Estimated by a model fitted to DFT

| crystal | symmetry | case | functional | remark | result |
|---|---|---|---|---|---|
| C | Fd-3m | As on C's site next to vanadium (V, which isn't a vacancy) on C's site | ML-HSE | - | complex binding energy for Fermi level at the conduction band minimum (> 0 is attractive) 1.62 eV |
| zinc-blende GaP | F-43m | F at an interstitial site and a single Cd atom replacing Ga on neighbouring sites | ML-predicted HSE06 | - | neutral binding energy 1.04 eV |
| 3C-SiC | F-43m | nearest-neighbour configuration of Sn occupying one Si site and B substituting for C | estimated HSE06 | - | binding energy with the Fermi level at mid-gap 0.09 eV |
| rhombohedral YOF | - | Y-site Li with an adjacent Y vacancy [-5] | ML-predicted HSE06 | - | migration energy 2.31 eV |
| 2H-AlN | - | vacant N site as a nearest neighbour of Sn on the Al sublattice | surrogate HSE06 | - | binding energy of the +1 complex 1.78 eV |
| ZrO2 | P21/c | +1 state of interstitial Sb atoms, monoclinic | ML-predicted r2SCAN | - | rate-limiting migration barrier 2.3 eV |
| HfZrO4 | - | interstitially diffusing Fe with charge 0, ordered ferroelectric | estimated r2SCAN | - | diffusion barrier 1.61 eV |
| monoclinic HfO2 | P21/c | nearest-neighbor pair of an extra, interstitial F atom and Si at an O site | ML-predicted HSE06 | shallow levels aren't counted | transition level below conduction band (+5/+3) 3.71 eV |
| tetragonal SrTiO3 | - | nearest-neighbor pair of a F interstitial and a W atom occupying a Ti site | ML-predicted HSE06 | - | binding energy for E_F pinned at the conduction band's bottom 0.04 eV |
| Ge | Fd-3m | Mg migration by the interstitial mechanism, diamond-cubic, charge 0 | ML-predicted r2SCAN | - | long-range migration barrier 1.1 eV |
| wurtzite BeO | P63mc | Sc on Be's site next to interstitial vanadium (V, which isn't a vacancy) | surrogate DFT-HSE06 | - | binding energy for (Sc_Be-vanadium_i) (q = +2) formed from Sc_Be (q = +1) + vanadium_i (q = +1) (energy released on pairing) -0.2 eV |
| anatase TiO2 | I41/amd | W on the Ti site beside substitutional Ta on the Ti sublattice | ML-estimated HSE06 | - | energy gain upon Ta_Ti(+1) + W_Ti(+2) → Ta_Ti–W_Ti(+3) -0.13 eV |